## YNiSb (space group F-43m), S on Sb's site, in the growth that favours it most
ML-r2SCAN with HSE06 band edges results
remark: further charges may be stable
energy of defect formation with the Fermi level at the gap centre: 1.85 eV